Machine-learning estimates, not calculations

compound & functional & remark & work of separation [J/m²] \\
\hline
R-3 Mo3Te4(10-11) on P6/mmm YB2(10-11) & ML-r²SCAN+rVV10 & - & 1.67 \\
P63/mmc Tm(10-10) on Pm-3m Cu3Au(111) & ML-r²SCAN+rVV10 & - & 3.06 \\
BaNbO$_3$ (111) on LuPd (111) & ML-r²SCAN+rVV10 & - & 2.91 \\
bismuth (01-12) on barium hydride (100) & ML-r²SCAN+rVV10 & this method failed a lab check: work of separation & 0.61 \\
iron platinum (101) on VNi$_3$ (101) & ML-r²SCAN+rVV10 & - & 4.76 \\
Fm-3m Co2MnAl(100) on I41/a BaWO4(001) & ML-r²SCAN+rVV10 & this method failed a lab check: work of separation & 1.27 \\
P-43m Cu3NbS4(110) on Pm-3m TlBr(110) & ML-r²SCAN+rVV10 & - & 0.63 \\
CuAu (001) on Cu$_3$Sn (100) & ML-r²SCAN+rVV10 & - & 2.86 \\
LaRh$_2$ (111) on ditellurium pentoxide (100) & ML-r²SCAN+rVV10 & this method failed a lab check: work of separation & 3.82 \\
magnesium (0001)/α-MoB-type tungsten monoboride (110) & ML-r²SCAN+rVV10 & this method has passed no lab check, and failed one on pairs that react & 2.45 \\
iron palladium (001) on cobalt monosilicide (100) & ML-r²SCAN+rVV10 & - & 4.49 \\
titanium disilicide (001) [Cmcm] on Ag$_2$BaSnS$_4$ (001) & ML-r²SCAN+rVV10 & this method failed a lab check: work of separation & 1.17 \\
BaNb$_4$O$_6$ (001) on monoclinic gallium oxide (100) & ML-r²SCAN+rVV10 & this method failed a lab check: work of separation & 1.7 \\
calcium zirconate (010) on Ba$_2$HfS$_4$ (001) & ML-r²SCAN+rVV10 & - & 0.81 \\
iron monostannide (10-10) on boron phosphide (110) & ML-r²SCAN+rVV10 & this method failed a lab check: work of separation & 1.98 \\
P4/mbm Hf3Ge2(110) on Cmcm ZrSi(001) & ML-r²SCAN+rVV10 & - & 3.99 \\